Estimated by a model fitted to DFT

rhombohedral MoB₂(011̄2) on fcc Pd(100) was studied in ML-estimated r²SCAN+rVV10, where its work of separation (WoS) equals 4.18 J m-2.
Within ML-estimated r²SCAN+rVV10, orthorhombic Ag₃Sn(001) on orthorhombic GeSe(100) (remark: this method failed a lab check: work of separation) is found to have a work of separation (WoS) of 0.6 J m-2.
cubic LaCd(100) on cubic V₃Sn(100) was studied in ML-estimated r²SCAN+rVV10, where its work of separation (WoS) equals 2.59 J m-2.
rhombohedral Y₂C(0001) on cubic Rb₂O(111) was studied in ML-estimated r²SCAN+rVV10 (remark: this method failed a lab check: work of separation), where its work of separation (WoS) equals 0.3 J m-2.
Fd-3m TiW(100) [bcc (100)] on I4/mmm NbPd3(101) was studied in ML-estimated r²SCAN+rVV10, where its work of separation (WoS) equals 4.63 J m-2.
orthorhombic Na₂PtO₂(011) on chalcopyrite CuAlTe₂(103) was studied in ML-estimated r²SCAN+rVV10, where its work of separation (WoS) equals 0.64 J m-2.
Pm-3n Nb3Ge(100) on Fd-3m ZrMo2(100) was studied in ML-estimated r²SCAN+rVV10, where its work of separation (WoS) equals 5.57 J m-2.
hexagonal Ru(101̄1) on hexagonal LaGa₂(101̄1) was studied in ML-estimated r²SCAN+rVV10, where its work of separation (WoS) equals 3.31 J m-2.
Within ML-estimated r²SCAN+rVV10, Pm-3m HoTl(111) on P-3m1 Ti2O(0001) is found to have a work of separation (WoS) of 3.07 J m-2.
tetragonal V₃B₂(201) on hexagonal Hf(0001) was studied in ML-estimated r²SCAN+rVV10, where its work of separation (WoS) equals 4.9 J m-2.
R-3m RbTmO2(10-11) on F-43m CuBr(110) was studied in ML-estimated r²SCAN+rVV10, where its work of separation (WoS) equals 0.71 J m-2.
cubic HoTl(111) on rhombohedral AlF₃(0001) was studied in ML-estimated r²SCAN+rVV10 (remark: this method failed a lab check: work of separation), where its work of separation (WoS) equals 1.6 J m-2.